Cd8Ga8Te7P8S (space group Cc), temperature: 300; ML-r²SCAN; isotopically pure average lattice thermal conductivity at 300 K (r2SCAN, BTE): 4.7 W m⁻¹ K⁻¹
face-centered cubic platinum, isolated Mn impurity; ML-r²SCAN; solution energy E_sol (elemental solute reference): -2.15 eV
Cd4H2O13PrSe2 (space group P-3, no. 147); ML-r²SCAN; average electron effective mass: 0.42 m0
PdSe(001) on a ferroelectric orthorhombic HfO2(100) substrate; ML-r2SCAN+rVV10 with HSE06 band edges; valence band offset ΔEv (positive if lower in HfO2): 3.03 eV
AgAl2F7 (space group Pnma), (010) surface; ML-r²SCAN; IP: 7.18 eV
Na2CeYSe4 (space group P2/m); ML-r²SCAN; average electron effective mass: 1.20 m0
C21N7Nb32 (space group P-31m, no. 162); ML-r²SCAN; electrical resistivity at 300 K: 73 μΩ·cm
(001)-oriented Ge2MgS4Si surface (space group I-42m, no. 121); ML-r2SCAN+rVV10; IP: 5.08 eV
amorphous Si20.4Y18.9O43.7N17; an ML model of a learned potential; density: 4.04 g/cc
In0.8125Ga0.1875As0.8125Sb0.1875/In0.25Al0.75As0.5Sb0.5 heterojunction, (001) orientation, at the in-plane lattice constant of InAs; ML-HSE06 + SOC (remark: this method failed a lab check); valence band offset ΔEv (positive if lower in In0.25Al0.75As0.5Sb0.5): 0.12 eV
amorphous C-Te-Se-Sb (29 at.% Te, 22 at.% Se and 5 at.% Sb, balance C); ML-r2SCAN+rVV10 (remark: a learned potential made the glass); modulus of elasticity: 28.8 GPa